Machine-learning estimates, not calculations

LaPd3(111)/ruthenium aluminide (100) interface / estimated r2SCAN+rVV10 / work of separation: 3.46 J/m^2
ruthenium dioxide (110)/PtSn2(110) interface / estimated r2SCAN+rVV10 / work of separation: 1.62 J/m^2